{"compound": "glassy Ba0.5Ge0.5O1.5", "method": "ML-r2SCAN+rVV10", "remark": "a learned potential made the glass", "formation energy [eV/atom]": -2.47}
{"compound": "Al15 Au1 Bi5 In4", "space_group": "No. 14", "method": "ML-r2SCAN meta-GGA", "bulk modulus [GPa]": 54}
{"compound": "CaI2·2H2O", "space_group": "No. 12", "method": "ML-r2SCAN+rVV10", "mean electron effective mass [m_e]": 0.40}
{"compound": "amorphous GaNbO4/Si insulator-semiconductor interface", "method": "ML-r2SCAN with hybrid band edges", "remark": "a learned potential made the glass; this method failed a lab check", "electron barrier [eV]": 0.40}